Properties predicted by machine learning for possibly hypothetical materials (not simulated directly):

At the ML-r2SCAN level, trigonal Cs6In2S3Te6Y2 in No. 156 shows a vl of 2.9 km s⁻¹. At the ML-r2SCAN+rVV10 level, tetragonal GaPSe4 in No. 82 shows a vl of 3.3 km s⁻¹. At the ML-r2SCAN+rVV10 level, CaGe3S4 in Pm shows a vl of 4.5 km s⁻¹. According to ML-r2SCAN, monoclinic AgCa4Ga in No. 15 has a vl of 3.7 km s⁻¹. At the ML-r2SCAN+rVV10 level, hexagonal Ga3InTe4 in No. 186 shows a vl of 2.9 km s⁻¹. According to ML-r2SCAN, triclinic Mo2NaO8Tm in No. 2 has a vl of 4.5 km s⁻¹. According to ML-r2SCAN, rhombohedral GeLa2Rh3 in No. 166 has a vl of 4.3 km s⁻¹. At the ML-r2SCAN level, orthorhombic Li12Mg5S15Zn4 in No. 44 shows a vl of 6.1 km s⁻¹.